RhTe6Cl3 (space group R-3c) by ML-r2SCAN shifted to the HSE06 gap with spin–orbit coupling => index of refraction at 589 nm 4.18
CsPbRhF6 (space group P312) by ML-r2SCAN shifted to the HSE06 gap with spin–orbit coupling => index of refraction at 589 nm 1.61
LiBaAgGeS4 (space group P-1) by ML-r2SCAN shifted to the HSE06 gap => index of refraction at 589 nm 2.35
SrAl2Te4 (space group I4/m) by ML-r2SCAN+rVV10 shifted to the HSE06 gap => index of refraction at 589 nm 2.85